Machine-learning estimates, not calculations

We ran ML-r2SCAN+rVV10 on PrHg(110) (Pm-3m)/titanium monoboride (001) (Pnma) and found that its work of separation is 2.5 J/m².
We ran ML-r2SCAN+rVV10 on zinc ferrite (111) (Fd-3m)/InGaO3(0001) (P6_3/mmc) and found that its work of separation is 1.8 J/m².
We ran ML-r2SCAN+rVV10 on Cr5B3(001) (I4/mcm)/molybdenum disilicide (110) (I4/mmm) and found that its work of separation is 5.3 J/m².
When molybdenum dioxide (001) (P4_2/mnm)/YZn(100) (Pm-3m) is calculated with ML-r2SCAN+rVV10, the work of separation is 4 J/m².
We ran ML-r2SCAN+rVV10 on NbGa3(101) (I4/mmm)/manganese(II) fluoride (101) (P4_2/mnm) (remark: this method failed a lab check: work of separation) and found that its work of separation is 1.1 J/m².
We ran ML-r2SCAN+rVV10 on niobium digermanide (10-10) (P6_222)/NbIr(101) (P4/mmm) and found that its work of separation is 3.5 J/m².
When PtIn2(111) (Fm-3m)/iron platinum (101) (P4/mmm) is calculated with ML-r2SCAN+rVV10, the work of separation is 2.3 J/m².
We ran ML-r2SCAN+rVV10 on K(110) on Si2N2O(010) (sinoite structure) (remark: this method failed its lab check) and found that its work of separation is 1.2 J/m².